Estimated by a model fitted to DFT

| Crystal | Symmetry | Case | Theory | Result |
|---|---|---|---|---|
| silicon | - | Ag on Si's site next to interstitial O | ML-HSE06 | fixed-charge binding energy for Ag_Si(-1) + O_i(0) → Ag_Si–O_i(-1) 0.5 eV |
| β-Ga2O3 | - | 1NN complex of the P-on-O substitution with Cl at an interstitial site | ML-estimated HSE06 | complex binding energy for total charge +6 -0.58 eV |
| wurtzite BeO | - | single Be vacancy and C substituting for Be on neighbouring sites | estimated HSE06 | binding energy (positive if they attract) (C_Be(+2) + v_Be(0) → C_Be–v_Be(+2)) 0.68 eV |
| θ-Al2O3 | - | substitutional Nb on the Al site with substitutional Ta on the Al site as its nearest neighbour | ML-estimated HSE06 | binding energy (positive if they attract) (Nb_Al(-1) + Ta_Al(0) → Nb_Al–Ta_Al(-1)) 1.13 eV |
| 4H-SiC | - | one Sc atom in place of a host C atom immediately neighbouring interstitial C | surrogate HSE06 | binding energy of the complex formed via Sc_C(+1) + C_i(+1) → Sc_C–C_i(+2) 2.51 eV |
| bixbyite Sc2O3 | - | Mg_Sc substitution beside As on the O site | ML-HSE06 | binding energy (positive if they attract) (As_O(+3) + Mg_Sc(-1) → As_O–Mg_Sc(+2)) 1.89 eV |
| monoclinic ZrO2 | - | nearest-neighbor pair of interstitial hydrogen and beryllium on the zirconium site | ML-estimated HSE06 | association energy for Be_Zr(-2) + H_i(+1) → Be_Zr–H_i(-1) 1.4 eV |
| CuAu-I ordered InGaAs2 | P-4m2 | nearest-neighbour pair of La substituting for In and Ca substituting for Ga, an ordered alloy | ML-predicted HSE06 | binding energy associated with Ca_Ga(-1) + La_In(0) + h⁺ → Ca_Ga–La_In(0) -0.02 eV |
| wurtzite GaN | P63mc | Si_Ga-Li_i pair | ML-predicted HSE06 | binding energy (positive if they attract) (Fermi level at the conduction band's bottom) -0.5 eV |
| bulk 2H-MoS2 | - | Li interstitial as a nearest neighbour of substitutional N on the S site | surrogate HSE06 | binding energy (positive if they attract) (between neutral defects) 2.04 eV |
| alpha-quartz GeO2 | P3121 | Sc_Ge-C_i pair | ML-estimated HSE06 | neutral complex dissociation energy 3.45 eV |
| monoclinic HfO2 | - | Be_Hf-Mo_Hf pair | surrogate HSE06 | energy lowering upon pairing, Be_Hf(-2) + Mo_Hf(+2) → Be_Hf–Mo_Hf(0) 1.41 eV |